Estimates for ideal, clean interfaces

formula & functional & remark & W_sep [J m⁻²] \\
\hline
P63/mmc Tm(10-11) on I4/mmm In(101) & ML-r2SCAN+rVV10 & - & 2.32 \\
cubic Laves phase ZrW2 (111)/tetragonal MnGa (001) stack & ML-r2SCAN+rVV10 & - & 4.87 \\
perovskite CaSnO3 (100)/cubic AlAs (110) stack & ML-r2SCAN+rVV10 & - & 1.98 \\
hexagonal Co (0001)/bcc K (111) stack & ML-r2SCAN+rVV10 & - & 1.2 \\
tetragonal WSi2 (001)/trigonal MgBr2 (0001) stack & ML-r2SCAN+rVV10 & this method failed a lab check: work of separation & 0.28 \\
L12 NbRh3 (100)/fcc Rh (100) stack & ML-r2SCAN+rVV10 & - & 6.63 \\
Fm-3m Pt(100) on P-3m1 BaMg2As2(0001) & ML-r2SCAN+rVV10 & this method failed a lab check: work of separation & 2.65 \\
hexagonal Co (10-10)/rhombohedral Pd20Te7 (01-12) stack & ML-r2SCAN+rVV10 & - & 2.72 \\
CsCl-type HoHg (100)/cubic GaAs (110) stack & ML-r2SCAN+rVV10 & this method failed a lab check: work of separation & 2.23 \\
hexagonal WC (11-20)/D88 Ti5Si3 (0001) stack & ML-r2SCAN+rVV10 & - & 4.29 \\
Ca (001)/Si-terminated W5Si3 (110) stack & ML-r2SCAN+rVV10 & this method has passed no lab check, and failed one on pairs that react & 2.2 \\
rhombohedral RbHoS2 (11-20)/fluorite-type RaF2 (111) stack & ML-r2SCAN+rVV10 & - & 0.79 \\